Output of a DFT surrogate for materials that may not exist

ML-r2SCAN+rVV10 run on Tl₇CdBiAs₄Se₄ in P2₁/c (remark: without LO-TO splitting) finished: highest Γ-point phonon frequency = 211 1/cm
ML-PBE0 run on Ra₂YTaO₆ in P3̄m1 (remark: without LO-TO splitting) finished: highest Γ-point phonon frequency = 810 1/cm
ML-DFT-r2SCAN run on Yb₆VBO₁₃ in Cm (remark: without LO-TO splitting) finished: highest Γ-point phonon frequency = 1086 1/cm
ML-DFT-r2SCAN run on Zn₈Si₁₈O₄₁(AlO₃)₂ in C2 (remark: without LO-TO splitting) finished: highest Γ-point phonon frequency = 1245 1/cm
ML-DFT-r2SCAN run on Na2Pt3O8 in C2/m (remark: without LO-TO splitting) finished: highest Γ-point phonon frequency = 650 1/cm
ML-DFT-r2SCAN run on Sr₃CdO₄ in I4̄3m (remark: without LO-TO splitting) finished: highest Γ-point phonon frequency = 406 1/cm
ML-r2SCAN+U run on AlTi2CuO6 in R3 (remark: without LO-TO splitting) finished: highest Γ-point phonon frequency = 730 1/cm
ML-PBEsol+U run on MnAsSe₃ in C2/m (remark: without LO-TO splitting) finished: highest Γ-point phonon frequency = 268 1/cm
ML-r2SCAN+U run on MgSc₆Ni₄O₁₇ in P2₁2₁2₁ (remark: without LO-TO splitting) finished: highest Γ-point phonon frequency = 727 1/cm
ML-DFT-r2SCAN run on Cd2MgZrS5 in Cmc21 (remark: without LO-TO splitting) finished: highest Γ-point phonon frequency = 376 1/cm
ML-DFT-r2SCAN run on RhAmO₃ in Pnma (remark: without LO-TO splitting) finished: highest Γ-point phonon frequency = 580 1/cm
ML-DFT-HSE06 run on LuAlO₃ in C2/m (remark: without LO-TO splitting) finished: highest Γ-point phonon frequency = 818 1/cm
ML-r2SCANh run on In₅Cu₁₀Si₃P₂S₂₀ in Imm2 (remark: without LO-TO splitting) finished: highest Γ-point phonon frequency = 568 1/cm
ML-r2SCAN+U run on FeAlSi4O11 in P1 (remark: without LO-TO splitting) finished: highest Γ-point phonon frequency = 1188 1/cm
ML-DFT-r2SCAN run on KMgGaF₆ in P321 (remark: without LO-TO splitting) finished: highest Γ-point phonon frequency = 578 1/cm
ML-r2SCAN+U run on Ni₆Ag₂B₆Os₂S₅O₁₅ in P1̄ (remark: without LO-TO splitting) finished: highest Γ-point phonon frequency = 1509 1/cm
ML-r2SCAN+U run on Li₃YF₆ in Pna2₁ (remark: without LO-TO splitting) finished: highest Γ-point phonon frequency = 566 1/cm
ML-DFT-r2SCAN run on Li5NbSe2O2 in P1 (remark: without LO-TO splitting) finished: highest Γ-point phonon frequency = 677 1/cm
ML-DFT-r2SCAN run on Hf4ZrIrO12 in P63/mmc (remark: without LO-TO splitting) finished: highest Γ-point phonon frequency = 787 1/cm
ML-r2SCANh run on BiOsO₄ in Pnna (remark: without LO-TO splitting) finished: highest Γ-point phonon frequency = 818 1/cm
ML-r2SCAN+rVV10 run on C₅H₁₁KO₈S in P2₁ (remark: without LO-TO splitting) finished: highest Γ-point phonon frequency = 3527 1/cm
ML-DFT-r2SCAN run on Sr6Al2GeSe7O3 in P-1 (remark: without LO-TO splitting) finished: highest Γ-point phonon frequency = 756 1/cm
ML-DFT-r2SCAN run on Hf3SiC2 in P63/mmc (remark: without LO-TO splitting) finished: highest Γ-point phonon frequency = 624 1/cm
ML-DFT-r2SCAN run on AgAuSb₂Te₄ in C2/c (remark: without LO-TO splitting) finished: highest Γ-point phonon frequency = 155 1/cm
ML-r2SCAN+U run on SrMgCrNbO₆ in Pc (remark: without LO-TO splitting) finished: highest Γ-point phonon frequency = 816 1/cm
ML-DFT-r2SCAN run on Li₃InO₃ in P1 (remark: without LO-TO splitting) finished: highest Γ-point phonon frequency = 635 1/cm
ML-DFT-r2SCAN run on Ca6Be5Zn13P16 in I-42m (remark: without LO-TO splitting) finished: highest Γ-point phonon frequency = 507 1/cm
ML-DFT-r2SCAN run on GaVO₄ in P1̄ (remark: without LO-TO splitting) finished: highest Γ-point phonon frequency = 992 1/cm
ML-r2SCAN+U run on CuCrF5 in I4/m (remark: without LO-TO splitting) finished: highest Γ-point phonon frequency = 618 1/cm
ML-DFT-r2SCAN run on GaMoN₃ in P2₁/m (remark: without LO-TO splitting) finished: highest Γ-point phonon frequency = 992 1/cm
ML-r2SCAN+U run on SrMgP₂O₇ in P2₁/c (remark: without LO-TO splitting) finished: highest Γ-point phonon frequency = 1218 1/cm
ML-DFT-r2SCAN run on ScAlTiO₅ in Pbca (remark: without LO-TO splitting) finished: highest Γ-point phonon frequency = 891 1/cm